Estimates for ideal, clean interfaces

estimated r²SCAN+rVV10 gives I41/amd TiO2(101) on I-42d CuBS2(101) a work of separation per unit area of 0.8 J/m2. estimated r²SCAN+rVV10 gives PtCoO$_2$ (0001) [R$\bar{3}$m]/GeTe (111) [Fm$\bar{3}$m] (remark: this method failed a lab check: work of separation) a work of separation per unit area of 3.5 J/m2. estimated r²SCAN+rVV10 gives Co$_2$MnAl (111) [Fm$\bar{3}$m]/TaN (10$\bar{1}$0) [P$\bar{6}$m2] a work of separation per unit area of 3.4 J/m2. estimated r²SCAN+rVV10 predicts that Pm-3m Ni3Si(110) on Pm-3m TiRu(100) has a work of separation per unit area of 5.2 J/m2.